Learned estimates of DFT results for possibly hypothetical materials:

## Mg3CuRu3Pt2 in Pc
ML-r²SCAN results
CIE L*: 83.6

## ErNiSn in Pnma
ML-r²SCAN results
CIE L*: 72.5

## BaGe2Be4 in Cmmm
ML-r²SCAN results
CIE L*: 72.4

## Sr13Co in C2/m
ML-r²SCAN results
CIE L*: 84.0

## Ti3In5Ga6Sn4Pd10 in P-3m1
ML-r²SCAN results
CIE L*: 82.0

## La3Tb4 in I4/mmm
ML-r²SCAN results
CIE L*: 82.9

## Y3Sc3Nb2Sn4N4 in C2
ML-r²SCAN results
CIE L*: 75.4

## YCoAl in P-62m
ML-r²SCAN results
CIE L*: 79.2

## Ba2Al3Si5 in Ibam
ML-r²SCAN results
CIE L*: 77.8

## Y3Au2Sn4 in C2/m
ML-r²SCAN results
CIE L*: 77.2

## ordered Ba0.5Ca0.5Ga in Amm2
ML-r²SCAN results
CIE L*: 73.0

## YBe2PdGe in P4/nmm
ML-r²SCAN results
CIE L*: 74.4

## ScZn3Cu8 in R3m
ML-r²SCAN results
CIE L*: 84.3

## Rb2Ni3ScF12 in P63/mmc
ML-r²SCAN results
CIE L*: 30.5

## La3Ga2 in R-3
ML-r²SCAN results
CIE L*: 82.7

## Ba2RhPd3Se4 in P-4m2
ML-r²SCAN results
CIE L*: 66.1

## BaMg11Pd in C2/m
ML-r²SCAN results
CIE L*: 89.9

## CaRh2As2 in I4/mmm
ML-r²SCAN results
CIE L*: 74.8

## BaRhIrGa2 in I-4m2
ML-r²SCAN results
CIE L*: 75.7

## Ba2SrOsO6 in Fm-3m
ML-r²SCAN results
CIE L*: 48.4

## Ca3Mg2Pt3Al in Amm2
ML-r²SCAN results
CIE L*: 82.1

## Al6FeSi3Ni2Ru2 in R-3
ML-r²SCAN results
CIE L*: 74.0

## Y4Hf15TaGe3N16 in R-3m
ML-r²SCAN results
CIE L*: 79.2

## Ni21Ga2B6 in Fm-3m
ML-r²SCAN results
CIE L*: 79.0